Predictions of a model fitted to DFT for possibly hypothetical materials:

When Y₇Pd₂Te₂ [Imm2] is calculated with ML-r2SCAN meta-GGA, the Poisson ratio is 0.29. We ran ML-r2SCAN+rVV10 on P63/mmc GaS(0001) on I-42d CuAlSe2(101), fit 2 and found that its interface dipole is -0.2 eV. When Ni₂PbF₈ [C2/m] is calculated with ML-r2SCAN meta-GGA, the pressure coefficient of the band gap dE_g/dP is 4 meV/GPa. We ran ML-r2SCANh, of the electrons alone, at long wavelengths on LaY₇Hf₆O₂₄ [P1] and found that its refractive index is 2.0. We ran ML-r2SCAN with spin–orbit coupling on Cs₃BeCl₅ [I4/mcm] and found that its r2SCAN-calculated gap including spin-orbit effects is 6.0 eV. We ran ML-r2SCAN meta-GGA on CaIrGe [I4₁md] and found that its N(E_F) including spin-orbit coupling is 0.52 per eV per atom. We ran ML-r2SCAN meta-GGA on Pd₄SnSb [C2/m] and found that its lowest Drude plasma frequency is 5.0 eV. When CsLi₆(BS₃)₂F [Pnma] is calculated with ML-r2SCAN meta-GGA, the energy separation ΔE to the next valence band is 0.00 eV. We ran ML-r2SCAN+rVV10 on Pb₇Sb₂F₂₀ [C2/m] and found that its elastic anisotropy (universal index) is 0.7. When Na₂Sr₂Th₃N₆ [R3̄m] is calculated with ML-r2SCAN+rVV10 shifted to the HSE06 gap, the 589 nm birefringence is 0.3. When LiZr2IrEu2O2 [R-3m] is calculated with ML-r2SCAN meta-GGA, the total density of states (TDOS) at E_F is 0.54 per eV per atom. We ran ML-r2SCAN+rVV10 on P-3m1 SrZn2As2(10-11) on Immm CsS(010) and found that its minimum atom–atom distance between film and substrate is 2.4 Å.